BaCaZnS3 [Pnma], at 300 K
functional: ML-r²SCAN+rVV10
heat-capacity-weighted anharmonic linewidth (% of frequency): 1.9

orthorhombic ordered GeSe0.5Te0.5 [Pmc2_1]
functional: ML-r²SCAN+rVV10 shifted to the HSE06 gap
RI at 589 nm (along c): 5.7